# Output of a DFT surrogate for possibly hypothetical materials

## monolayer h-BN on VSe2
ML-r2SCAN+rVV10 results
work of separation without relaxation: 0.3 J/m^2

## MgSe/Hg0.0625Zn0.9375Te on InAs0.0625P0.9375(001)
ML-HSE06 + spin-orbit coupling results
remark: this method failed a lab check
valence band offset (MgSe relative to Hg0.0625Zn0.9375Te): -2.0 eV

## tetragonal MgPt5Bi(0 0 1) surface (P4/mmm)
ML-r2SCAN meta-GGA results
work function φ: 4.4 eV

## monolayer BiOBr/PdTe2
ML-r2SCAN+rVV10 results
work of separation without relaxation: 0.2 J/m^2

## In0.6875Al0.3125As0.5625P0.4375/In0.625Al0.375As0.875Sb0.125 interface on a (001) InP substrate
ML-HSE06 + spin-orbit coupling results
remark: this method failed a lab check
conduction band offset (In0.625Al0.375As0.875Sb0.125 relative to In0.6875Al0.3125As0.5625P0.4375): -0.1 eV

## InAs/AlGaSb (Al content 56.25%) interface on a (001) InP substrate
ML-HSE06 + spin-orbit coupling results
remark: this method failed a lab check
valence band offset (InAs relative to Al0.5625Ga0.4375Sb): -0.5 eV

## Y3Zn3Ga2 (Cmcm)
ML-r2SCAN meta-GGA results
shear modulus μ: 50 GPa

## orthorhombic Li2AgCuS2 (Ibam)
ML-r2SCAN and r2SCAN+rVV10 results
ε∞: 5.7